Estimates for ideal, clean interfaces

We ran ML-estimated r²SCAN+rVV10 on D03 LaMg3 (111) on top of monoclinic Nb2Se (100) and found that its work of interfacial separation is 1.7 J m-2.

When I4/mmm Mn2Au(110) on Fm-3m Co2MnSi(211) is calculated with ML-estimated r²SCAN+rVV10, the work of interfacial separation is 3.3 J m-2.

When Ibam V6Si5(010) on Pbcn W2C(010) is calculated with ML-estimated r²SCAN+rVV10, the work of interfacial separation is 4.8 J m-2.

When cubic ZrN (100) on top of cubic Sr3SnO (100) is calculated with ML-estimated r²SCAN+rVV10, the work of interfacial separation is 1.3 J m-2.

We ran ML-estimated r²SCAN+rVV10 on tetragonal Nb5Si3 (110) on top of monoclinic ZrS3 (001) (remark: this method failed a lab check: work of separation) and found that its work of interfacial separation is 3.1 J m-2.

We ran ML-estimated r²SCAN+rVV10 on rhombohedral CaCN2 (01-12) on top of tetragonal CuAlS2 (110) and found that its work of interfacial separation is 1.3 J m-2.

When α-MoGe2 (001) on top of monoclinic Nb2Se (100) is calculated with ML-estimated r²SCAN+rVV10, the work of interfacial separation is 2.5 J m-2.

When cubic HfO2 (110) on top of orthorhombic Al2TiO5 (010) is calculated with ML-estimated r²SCAN+rVV10, the work of interfacial separation is 1.2 J m-2.